Formula  Space group  System  Functional  Remark  Result
ZnO(000-1)–LaPd$_{3}$ interface  -  -  ML-r2SCAN with HSE06 band edges  this method failed a lab check  electron injection barrier -0.02 eV
silicon nitride  No. 227  C$_{\mathrm{N}}$ defect  ML-hybrid DFT (HSE06)  further charges may be stable  charge-state transition level (+/0) referenced to the VBM 1.13 eV
HfSiO$_{4}$–crystalline W$_{3}$Sc interface, with 2 interfacial O atoms per nm²  -  -  ML-DFT (r2SCAN)  a learned potential made the glass; this method failed a lab check  metal gate effective work function 4.13 eV
IrSi(010) contact to GaAs(110)  -  -  ML-r2SCAN+rVV10 with HSE06 band edges  this method failed a lab check  electron injection barrier 0.75 eV
Ca$_{2}$FeSbO$_{6}$  No. 225  -  ML-r2SCAN+U and HSE06  -  high-frequency dielectric constant 4.12
Mg6AgCe2  P-62m  -  ML-DFT (r2SCAN)  -  bulk modulus 41.6 GPa
HfTi$_{3}$BeNi$_{4}$Te$_{9}$S$_{4}$  No. 99  -  ML-r2SCAN+rVV10  -  predicted E$_{g}$ 0.00 eV
BP(001)–VB$_{2}$ interface  -  -  ML-DFT (r2SCAN)  -  specific interfacial energy 2.11 J/m2